# Properties predicted by machine learning for materials that may not exist

β-Co (100) deposited on HgSe (100) [F4̄3m]; ML-r²SCAN+rVV10 with HSE06 band edges (remark: this method failed a lab check); n-type Schottky barrier height: -0.61 eV
2L-NaPd₂O₄(OH); ML-r²SCAN+rVV10 (remark: this method failed a lab check); separation work: 0.569 J/m2
a-Si₀.₈Ta₀.₁Y₀.₁O₁.₂₁₇N₀.₅₂₂; an ML model of a learned potential; density: 3.43 g/cc
CdSnAsP (I212121), Al on Sn's site; ML-r²SCAN+rVV10 with HSE06 band edges (remark: further charges may be stable); (−1/0) acceptor level above the valence band: 0.01 eV
CaS3 (P21212), neutral S vacancy, S-rich; ML-r²SCAN+rVV10; defect formation enthalpy ΔH_f: 0.33 eV
a-(B₂O₃)₀.₄₁₇(SiO₂)₀.₄₂₅(Al₂O₃)₀.₁₅₇; ML-r2SCAN meta-GGA (remark: a learned potential made the glass); DC dielectric constant: 4.06
TbFeBiAsSe2 (P2); ML-HSE06 hybrid DFT (remark: 4f levels left out); predicted energy band gap: 0.22 eV
ML HfS₂ on a Zn (0001) electrode; ML-r²SCAN+rVV10; energy per unit area to separate the interface into unrelaxed slabs: 0.47 J/m2
Pb₂HfO₄ (No. 139); ML-HSE06+D3; predicted energy band gap: 2.79 eV
film of TaAs₂ (100) on 6H SiC (0001)B; ML-r²SCAN+rVV10 (remark: this method failed a lab check); interface separation energy: 2.93 J/m2
Zr₂AsBi₂(011̄8) surface (No. 166); ML-r²SCAN+rVV10; workfunction: 4.19 eV
a-(B₂O₃)₀.₂₅₈(GeO₂)₀.₃₁₄(MgO)₀.₂₈₉(SiO₂)₀.₁₃₈; ML-r²SCAN with HSE06's shift (remark: a learned potential made the glass; this method failed a lab check); predicted Tauc bandgap E_g: 5.37 eV
PuGa₃W₉(310) surface (No. 223); ML-r2SCAN meta-GGA; workfunction: 4.16 eV
amorphous Ba0.8Ti0.2O1.2 on GaN; ML-r²SCAN with hybrid band edges (remark: a learned potential made the glass; this method failed a lab check); ΔE_c (insulator relative to the semiconductor): 1.22 eV
Mg₃Ag₅ (No. 115); ML-DFT-LDA; bulk modulus K: 91 GPa
Al₂CuS₃ (No. 2); ML-r²SCAN+rVV10; hole mass: 1.28 m0
Ac4Be3O9 (P212121), (001) surface; ML-RPBE; energy of adsorption of OOH (GGA-RPBE): 3.58 eV
Fe₂(SO₄)₂(OH)₂·7H₂O (No. 1); ML-r²SCAN+U+rVV10; bulk modulus K: 37.0 GPa
In₀.₃₇₅Ga₀.₆₂₅As₀.₉₃₇₅Sb₀.₀₆₂₅/InAs₀.₇₅P₀.₂₅ interface (substrate: InP(001)); ML-HSE06+SOC (remark: this method failed a lab check); CBO (second layer − the first layer): -0.05 eV
a-Al₀.₉Si₀.₁O₀.₅₉N₀.₆₄; ML-r²SCAN with HSE06's shift (remark: a learned potential made the glass; this method failed a lab check); predicted Tauc bandgap E_g: 4.34 eV
LaSbTe₃ (No. 160); ML-r²SCAN+rVV10; lattice contribution to the thermal conductivity at 300 K (directional average, single isotope per element, r2SCAN + BTE): 1.61 W/mK
Ba₂PdZn₃ (No. 25), neutral Ba vacancy, Ba-rich conditions; ML-r2SCAN meta-GGA; defect formation enthalpy ΔH_f: 2.38 eV
Sc₃NbN₄(101) surface (No. 139); ML-r2SCAN meta-GGA; workfunction: 2.45 eV
PbHf₀.₇₅Sn₀.₂₅O₃/Ba₀.₅Sr₀.₅ZrO₃ interface (substrate: KTaO₃(001)); an ML model of a dielectric-dependent hybrid+SOC (remark: this method failed a lab check); VBO (first layer − the second layer): 1.04 eV
CoPd₆Pt (No. 12); ML-r2SCAN meta-GGA; bulk modulus K: 191 GPa
Ta₂Rh₄AuSb₃ (No. 115); ML-r2SCAN meta-GGA; plasma energy: 2.59 eV
Ga₂Si₃Ni₄GeO₁₅ (No. 15); ML-r²SCAN+U; predicted energy band gap: 3.57 eV
C₄H₂ClN₃O₂ (No. 33); ML-r2SCAN meta-GGA; enthalpy of formation: -0.07 eV atom⁻¹
La₃FeAu(201) surface (No. 12); ML-RPBE; RPBE-calculated hydrogen adsorption energy ΔE_H*: -0.65 eV
Cmcm Sr3Sn2O7(100) on Fm-3m BaS(100); ML-r²SCAN+rVV10 with HSE06 band edges; VBO (film − the substrate): -1.15 eV
Zn₅Te₃Se₂ (No. 5); ML-r²SCAN+rVV10; hole mass: 0.54 m0
Nb₅Si₃ (110) deposited on Ag₃PS₄ (110); ML-r²SCAN+rVV10 with HSE06 band edges (remark: this method failed a lab check); n-type Schottky barrier height: 1.26 eV